Machine-learning estimates, not calculations

{"compound": "P21/c MoO2(10-1) on P-62m Pd2Si(0001)", "method": "ML-predicted r²SCAN+rVV10", "work of separation [J/m²]": 1.54}
{"compound": "Pd4Se (001) [P-421c]/rubidium fluoride (100) [Fm-3m]", "method": "ML-predicted r²SCAN+rVV10", "remark": "this method failed a lab check: work of separation", "work of separation [J/m²]": 0.56}
{"compound": "cobalt disilicide (111) [Fm-3m]/zirconium molybdate (20-1) [C2/c]", "method": "ML-predicted r²SCAN+rVV10", "remark": "this method failed a lab check: work of separation", "work of separation [J/m²]": 1.56}
{"compound": "Fd-3m YNi2(100) on P4/nmm PrSF(001)", "method": "ML-predicted r²SCAN+rVV10", "remark": "this method failed a lab check: work of separation", "work of separation [J/m²]": 1.76}
{"compound": "Cmcm TiSi2(010) on P21/m TaSe3(10-2)", "method": "ML-predicted r²SCAN+rVV10", "work of separation [J/m²]": 1.85}
{"compound": "FeAl6 (100) [Cmcm]/rubidium calcium fluoride (110) [Pm-3m]", "method": "ML-predicted r²SCAN+rVV10", "remark": "this method failed a lab check: work of separation", "work of separation [J/m²]": 1}
{"compound": "HfW2 (110) [Fd-3m]/TmTl (100) [Pm-3m]", "method": "ML-predicted r²SCAN+rVV10", "work of separation [J/m²]": 3.55}
{"compound": "Pt2Te3 (0001) [R-3m]/hafnium diboride (0001) [P6/mmm]", "method": "ML-predicted r²SCAN+rVV10", "work of separation [J/m²]": 2.41}
{"compound": "NbIr3 (100) [Pm-3m]/titanium aluminum carbide 312 (0001) [P63/mmc]", "method": "ML-predicted r²SCAN+rVV10", "work of separation [J/m²]": 6.41}
{"compound": "niobium gallium carbide (0001) [P63/mmc]/yttrium disilicide (001) [I41/amd]", "method": "ML-predicted r²SCAN+rVV10", "work of separation [J/m²]": 4.22}
{"compound": "Ru4Si3 (001) [Pnma]/titanium aluminide (110) [P4/mmm]", "method": "ML-predicted r²SCAN+rVV10", "work of separation [J/m²]": 4.04}
{"compound": "indium arsenide (110) [F-43m]/silver selenate (011) [Fddd]", "method": "ML-predicted r²SCAN+rVV10", "work of separation [J/m²]": 0.95}
{"compound": "RbSmO2 (0001) [R-3m]/germanium (111) [Fd-3m]", "method": "ML-predicted r²SCAN+rVV10", "work of separation [J/m²]": 0.5}
{"compound": "Pm-3m CoGa(110) on R-3m Pt2Te3(0001)", "method": "ML-predicted r²SCAN+rVV10", "work of separation [J/m²]": 0.99}
{"compound": "LaCuO3 (01-12) [R-3c]/FeNi3 (100) [Pm-3m]", "method": "ML-predicted r²SCAN+rVV10", "work of separation [J/m²]": 4.46}
{"compound": "Co2FeAl (110) [Fm-3m]/Hf3AlN (001) [Cmcm]", "method": "ML-predicted r²SCAN+rVV10", "work of separation [J/m²]": 3.73}
{"compound": "ZrRu (110) [Pm-3m]/sodium sulfide (111) [Fm-3m]", "method": "ML-predicted r²SCAN+rVV10", "remark": "this method failed a lab check: work of separation", "work of separation [J/m²]": 0.67}
{"compound": "LaRh2 (110) [Fd-3m]/lanthanum aluminate (01-12) [R-3c]", "method": "ML-predicted r²SCAN+rVV10", "remark": "this method failed a lab check: work of separation", "work of separation [J/m²]": 1.83}
{"compound": "SrBiO3 (010) [P21/c]/potassium magnesium fluoride (100) [Pm-3m]", "method": "ML-predicted r²SCAN+rVV10", "work of separation [J/m²]": 0.77}
{"compound": "zirconium (0001) [P63/mmc]/K2MgH4 (001) [I4/mmm]", "method": "ML-predicted r²SCAN+rVV10", "remark": "this method failed a lab check: work of separation", "work of separation [J/m²]": 0.65}
{"compound": "ditungsten boride (001) [I4/mcm]/germanium (100) [Fd-3m]", "method": "ML-predicted r²SCAN+rVV10", "remark": "this method failed a lab check: work of separation", "work of separation [J/m²]": 3.75}
{"compound": "Cu3Au (100) [Pm-3m]/lutetium monosulfide (100) [Fm-3m]", "method": "ML-predicted r²SCAN+rVV10", "work of separation [J/m²]": 2.16}
{"compound": "ditungsten carbide (010) [Pbcn]/VIr3 (111) [Pm-3m]", "method": "ML-predicted r²SCAN+rVV10", "work of separation [J/m²]": 5.47}
{"compound": "P63/mmc Ti2AlN(0001) on P63/mmc Ru(10-10)", "method": "ML-predicted r²SCAN+rVV10", "work of separation [J/m²]": 6.25}
{"compound": "VRh3 (111) [Pm-3m]/tungsten disulfide (0001) [P63/mmc]", "method": "ML-predicted r²SCAN+rVV10", "remark": "this method failed a lab check: work of separation", "work of separation [J/m²]": 1.57}
{"compound": "Ta6S (10-1) [C2/c]/tetrapalladium sulfide (001) [P-421c]", "method": "ML-predicted r²SCAN+rVV10", "work of separation [J/m²]": 4.41}
{"compound": "Ta2Ni (110) [I4/mcm]/ruthenium diphosphide (010) [Pnnm]", "method": "ML-predicted r²SCAN+rVV10", "remark": "this method failed a lab check: work of separation", "work of separation [J/m²]": 4.69}
{"compound": "gallium(II) sulfide (0001) [P63/mmc]/sodium iodide (100) [Fm-3m]", "method": "ML-predicted r²SCAN+rVV10", "work of separation [J/m²]": 0.19}
{"compound": "titanium (0001)/Si-ended 312 MAX-structured titanium silicon carbide (0001) interface", "method": "ML-predicted r²SCAN+rVV10", "remark": "this method has passed no lab check, and failed one on pairs that react", "work of separation [J/m²]": 4.74}
{"compound": "tantalum (110) [Im-3m]/YbIn (111) [Pm-3m]", "method": "ML-predicted r²SCAN+rVV10", "work of separation [J/m²]": 2.67}
{"compound": "Pm-3m PrCd(100) on R-3m RbLaSe2(0001)", "method": "ML-predicted r²SCAN+rVV10", "remark": "this method failed a lab check: work of separation", "work of separation [J/m²]": 0.36}
{"compound": "TaRu (111) [P4/mmm]/molybdenum disulfide (0001) [P63/mmc]", "method": "ML-predicted r²SCAN+rVV10", "remark": "this method failed a lab check: work of separation", "work of separation [J/m²]": 1.49}